Neither calculated nor measured, every value below is a machine-learned model's estimate of what the named method would find. Some random noise has been added.

The short answer is that the ML-estimated r²SCAN work of adhesion (energy per area to part the interface into relaxed surfaces, leaving the impurity where the energy is lower) for the Pt₃Sn(111)-on-CaF₂(111) (fluorite type) interface carrying silicon at a dose of 9.0e14 cm^-2 (remark: not checked against measurements) is about 0.2 J/m2.
For a system consisting of a pair made of a Ta interstitial defect and a Ni interstitial defect (Ta$_{\mathrm{i}}$–Ni$_{\mathrm{i}}$) in GaP (gallium monophosphide), the ML-estimated HSE06 pair binding energy for neutral defects (positive if bound) is about 1.01 eV.
The ML-estimated HSE06 neutral binding energy (referenced to the two isolated neutral defects, positive if pairing is favoured) for ML MoTe₂ containing fluorine occupying one Mo site and the platinum-on-Te substitution as nearest neighbours is about 2.84 eV.
For reference, the ML-estimated r²SCAN bulk-to-interface transfer energy (dopant energy at the best interface site minus that in the semiconductor) for the Pt₃Sn/Si(001) heterointerface hosting sodium at an interstitial site (remark: an idealized interface) is -2.9 eV.
If ML-estimated r²SCAN is used for the tellurium-on-Ge substitution at the junction of LaGe (relaxed from COD 7222537) and Ge(001) (remark: an idealized interface), the resulting segregation energy (best interface site versus semiconductor bulk, negative values favour pile-up) is -3.07 eV.
Checked the ML-estimated HSE06 binding energy for neutral pair from neutral constituents (> 0 is attractive) for H on Se's site next to Ti on Zn's site in zinc-blende ZnSe (F-43m) and got about 1.50 eV.
The ML-estimated r²SCAN result for the solute segregation energy (energy with the dopant at its preferred interface site less that with it in the semiconductor) of gallium on a host lattice site at the interface of NbPt₂ (relaxed from COD 1523673) on Si(110) (remark: an idealized interface) is -0.63 eV.
Going by ML-estimated r²SCAN, the dopant segregation energy (positive if the dopant prefers the semiconductor interior to every interface site) for an interstitial gold atom in the interfacial region of VB/Ge(001) (remark: an idealized interface) should be -2.20 eV.
With the ML-estimated r²SCAN functional, the film-substrate work of separation (including relaxation, with the impurity remaining on the surface where it is more stable) for a film of Ni(001) on HfO₂(001) (baddeleyite structure) with 9.5 atoms of boron per square nanometre at the interface (remark: not checked against measurements) works out to about 1.45 J/m2.
